Predictions of a model fitted to DFT for known or invented materials (not first-principles results).

At the ML-r²SCAN+rVV10 level, triclinic Ba₃MgGe₂Sb₃As₃ [No. 2] (T = 300 K) shows a CV/V of 1.30 MJ/(m³ K).
At the ML-r²SCAN+rVV10 and r²SCAN level, monoclinic ordered MgTe₁.₅S₀.₅ [No. 8] shows a Fröhlich electron-phonon coupling parameter for holes of 0.85.
According to ML-r²SCAN+rVV10, amorphous Ba₃₂N₃₆H₃₂ (at.%, 2.412 g/cm3) (remark: a learned potential made the glass) has an average bond length of 2.347 Å.
At the ML-r²SCAN+U level, monoclinic Gd₅V₂O₁₂ [No. 5] shows a high-frequency edge of the phonon DOS of 762 cm^-1.
According to ML-r²SCAN+rVV10 shifted to the HSE06 gap, triclinic C₁₂H₁₅IO₃ [No. 2] has a threshold energy for direct absorption of 10 per micrometer of 5.10 eV.
According to ML-r²SCAN + SOC, orthorhombic Fe₄Tc₄Sb₂O₂₃ [No. 26] has a spin splitting of the conduction band of 0.1 meV.
At the ML-r2SCAN level, monoclinic Sc₆GaNi₂AgAu₂ [No. 6] shows a plasma frequency along the direction where it is highest of 3.55 eV.
At the ML-r2SCAN level, orthorhombic Mn₂Pt₅Mo [No. 55] shows a μ_0M_s of 0.828 T.